Surrogate-model predictions

zinc-blende Si0.5Ge0.5, H–C complex (H_{i}–C_{Ge}), alloy with ordered site occupancy by ML-HSE (remark: shallow levels aren't counted) -> donor level (0/+) below Ec 0.81 eV
α-Al2O3 (space group R-3c), Sc on Al's site next to Y on Al's site by surrogate HSE (remark: shallow levels aren't counted) -> double donor level (+/2+) below Ec 8.07 eV
4H-SiC (space group P63mc), O on Si's site next to interstitial N by surrogate HSE (remark: shallow levels aren't counted) -> acceptor level (−/0) below Ec 0.74 eV
B1 magnesium monoxide, Sc–Hf complex (ScMg–HfMg) by ML-predicted HSE (remark: shallow levels aren't counted) -> donor level (0/+) below Ec 0.5 eV
hexagonal La2O3 (space group P-3m1), As on O's site next to Sc on La's site by ML-estimated HSE (remark: shallow levels aren't counted) -> donor level (0/+) below Ec 2.7 eV
m-hafnium(IV) oxide, Cu–W complex (Cu_{i}–W_{Hf}) by ML-estimated HSE (remark: shallow levels aren't counted) -> double acceptor level (2−/−) below Ec 0.67 eV
tetragonal hafnium(IV) silicate (HfSiO4) (space group #141), C–La complex (C_{i}–La_{Hf}) by ML-predicted HSE (remark: shallow levels aren't counted) -> acceptor level (−/0) below Ec 3.4 eV
wurtzite gallium mononitride, Ga–vacancy complex (Ga_{i}–V_{N}) by ML-predicted HSE (remark: shallow levels aren't counted) -> transition level (3+/4+) below Ec 2.33 eV
bixbyite In2O3 (space group Ia-3), N on O's site next to Na on In's site by ML-estimated HSE (remark: shallow levels aren't counted) -> transition level (3+/4+) below Ec 1.92 eV
tetragonal SrTiO3 (space group I4/mcm), Fe on Ti's site next to interstitial H by estimated HSE (remark: shallow levels aren't counted) -> acceptor level (−/0) below Ec 0.41 eV
C (space group Fd-3m), Na on C's site next to interstitial Cl by estimated HSE (remark: shallow levels aren't counted) -> donor level (0/+) below Ec 4.11 eV